* SrMg₉Pd₃ (C2/m): ML-r2SCAN plasma frequency ω_p 4.68 eV
* RbTaOBr₂Cl₂ (P1̄): ML-r²SCAN+rVV10 formation energy -1.98 eV/atom
* a-Si₂₀Te₂₈Se₅₂: ML-r²SCAN+rVV10 (remark: a learned potential made the glass) ΔE_f -0.20 eV/atom
* NaTaO₃/KNbO₃ interface on NdScO₃(001): an ML model of a dielectric-dependent hybrid+SOC (remark: this method failed a lab check) CBO (KNbO₃ relative to NaTaO₃) -0.97 eV
* MgZnSn₂As₄ (I4̄): ML-r²SCAN and r²SCAN+rVV10 ε_inf 11.5
* CaNi4O8 (R-3m), Ca and Ni on each other's sites, charge: 0: ML-r²SCAN+U formation energy of a close antisite pair 2.66 eV
* Tl₂LuY₅S₁₀ (Pm): ML-r2SCAN isotopically pure average lattice thermal conductivity at 300 K (r2SCAN, BTE) 0.88 W m-1 K-1
* amorphous 30.7B₂O₃-32.7MgO-24.8SiO₂-11.8CaO (mol%): ML-r2SCAN (remark: a learned potential made the glass) static dielectric constant 6.14
* Sr₂Ca₂As₂O (I4/mmm), (101) face: ML-r2SCAN surface energy γ 0.89 J m⁻²
* Hg₂GeSe₄ (I4̄2m), (101) face: an ML model of the study of adsorption in HSE06 (starting from r²SCAN's structures) hybrid-DFT (HSE06) adsorption energy for *H 0.80 eV
* K₀.₅Ag₀.₅Ta₀.₅Nb₀.₅O₃/AgNbO₃ interface on CaZrO₃(001): an ML model of a dielectric-dependent hybrid+SOC (remark: this method failed a lab check) CBO (AgNbO₃ relative to K₀.₅Ag₀.₅Ta₀.₅Nb₀.₅O₃) -0.33 eV
* CaNd2CuO5 (P4/mbm), neutral O vacancy, O-rich: ML-r2SCAN defect formation energy 3.41 eV
* amorphous Te89W11 oxide: ML-r²SCAN+rVV10 (remark: a learned potential made the glass) mass density ρ_m 5.78 g/cm³
* Y₃Ti₂C₄ (C2/m), (201̄) face: ML-r2SCAN work function 3.16 eV
* Y₂MoO₅ (I4/m), (211) face, from the bulk band edges: ML-HSE06 VBM depth below vacuum 5.60 eV
* a-Ge₁₀As₃₆Se₂₄S₃₀: an ML model of a learned potential ρ_mass 3.56 g/cm³